Approximate values from a learned model for known or invented materials (not calculations)

BaCoAsF (P4/nmm) by ML-r2SCAN -> average linear thermal expansivity at T = 300 K 14.9 ×10⁻⁶ K⁻¹
orthorhombic CdZn$_3$V$_8$Ge$_4$ (Cmmm) by ML-r2SCAN -> average linear thermal expansivity at T = 300 K 12.3 ×10⁻⁶ K⁻¹
hexagonal In$_4$Ag$_6$Ba (P$\bar{6}$) by ML-r2SCAN -> average linear thermal expansivity at T = 300 K 21.5 ×10⁻⁶ K⁻¹
NaNb3O8 (P21/c) by ML-r²SCAN, quasi-harmonic to first order -> r²SCAN orientation-averaged coefficient of linear thermal expansion at 300 K 7.7 ×10⁻⁶ K⁻¹
CsS2C12 (P6/m) by ML-r²SCAN, quasi-harmonic to first order -> r²SCAN orientation-averaged coefficient of linear thermal expansion at 300 K 13.9 ×10⁻⁶ K⁻¹
Sr4Lu2Ge3O13 (R3c) by ML-r2SCAN -> average linear thermal expansivity at T = 300 K 8.1 ×10⁻⁶ K⁻¹
trigonal Ir$_2$Rh (P$\bar{3}$m1) by ML-r²SCAN, quasi-harmonic to first order -> r²SCAN orientation-averaged coefficient of linear thermal expansion at 300 K 7.1 ×10⁻⁶ K⁻¹
tetragonal NiCo$_3$TiSb$_3$ (I4/mmm) by ML-r²SCAN, quasi-harmonic to first order -> r²SCAN orientation-averaged coefficient of linear thermal expansion at 300 K 11.2 ×10⁻⁶ K⁻¹
monoclinic Dy$_4$CoPo$_8$ (C2/m) by ML-r²SCAN, quasi-harmonic to first order -> r²SCAN orientation-averaged coefficient of linear thermal expansion at 300 K 14.4 ×10⁻⁶ K⁻¹
orthorhombic In$_3$RhBa (Cmcm) by ML-r²SCAN+rVV10, quasi-harmonic to first order -> r²SCAN orientation-averaged coefficient of linear thermal expansion at 300 K 14.3 ×10⁻⁶ K⁻¹
tetragonal Mg$_4$V$_5$ (I4/m) by ML-r2SCAN -> average linear thermal expansivity at T = 300 K 13.9 ×10⁻⁶ K⁻¹
CaAg (Cmcm) by ML-r2SCAN -> average linear thermal expansivity at T = 300 K 18.5 ×10⁻⁶ K⁻¹
trigonal Gd$_2$Na$_3$P$_{15}$S$_{15}$ (P$\bar{3}$m1) by ML-r²SCAN, quasi-harmonic to first order -> r²SCAN orientation-averaged coefficient of linear thermal expansion at 300 K 18.5 ×10⁻⁶ K⁻¹
monoclinic Ba$_2$SiSb$_4$ (Cm) by ML-r²SCAN, quasi-harmonic to first order -> r²SCAN orientation-averaged coefficient of linear thermal expansion at 300 K 15.3 ×10⁻⁶ K⁻¹
hexagonal AgHf$_2$ (P6$_3$/mmc) by ML-r²SCAN, quasi-harmonic to first order -> r²SCAN orientation-averaged coefficient of linear thermal expansion at 300 K 9.0 ×10⁻⁶ K⁻¹
tetragonal BiInPd$_2$Ti$_2$ (I$\bar{4}$2d) by ML-r²SCAN, quasi-harmonic to first order -> r²SCAN orientation-averaged coefficient of linear thermal expansion at 300 K 8.9 ×10⁻⁶ K⁻¹
monoclinic Sr$_6$SeS$_5$ (C2/m) by ML-r²SCAN, quasi-harmonic to first order -> r²SCAN orientation-averaged coefficient of linear thermal expansion at 300 K 13.2 ×10⁻⁶ K⁻¹
LaScSbAs (Fm-3m) by ML-r2SCAN -> average linear thermal expansivity at T = 300 K 11.1 ×10⁻⁶ K⁻¹
tetragonal InZn$_2$AgS$_4$ (I$\bar{4}$2m) by ML-r²SCAN, quasi-harmonic to first order -> r²SCAN orientation-averaged coefficient of linear thermal expansion at 300 K 6.6 ×10⁻⁶ K⁻¹
Mg2SbCu3 (C2221) by ML-r²SCAN, quasi-harmonic to first order -> r²SCAN orientation-averaged coefficient of linear thermal expansion at 300 K 19.5 ×10⁻⁶ K⁻¹
rhombohedral HfRaN$_2$ (R$\bar{3}$m) by ML-r2SCAN -> average linear thermal expansivity at T = 300 K 12.7 ×10⁻⁶ K⁻¹
trigonal CaLaSiRh (P3) by ML-r²SCAN, quasi-harmonic to first order -> r²SCAN orientation-averaged coefficient of linear thermal expansion at 300 K 11.0 ×10⁻⁶ K⁻¹
trigonal Os$_6$V$_2$C (P$\bar{3}$m1) by ML-r²SCAN, quasi-harmonic to first order -> r²SCAN orientation-averaged coefficient of linear thermal expansion at 300 K 5.7 ×10⁻⁶ K⁻¹
hexagonal Ir$_{17}$Fe$_2$ (P6$_3$/mmc) by ML-r²SCAN, quasi-harmonic to first order -> r²SCAN orientation-averaged coefficient of linear thermal expansion at 300 K 6.7 ×10⁻⁶ K⁻¹